Co4La in Fmmm, (001) surface / ML-RPBE / ΔE_O (RPBE) -1.60 eV
(010) intermetallic Ti₆NbGa surface in #38 / ML-RPBE / ΔE_H (RPBE) -1.01 eV